# Properties predicted by machine learning for possibly hypothetical materials (not simulated directly)

Crystal & Symmetry & Functional & Im ε$_{inter}$ at ħω = 2 eV \\
\hline
Sr2Rh2Ga & C2/c & ML-r2SCAN & 16.4 \\
BaAl$_{11}$V$_5$Cu$_2$ & R-3m & ML-r2SCAN & 23.8 \\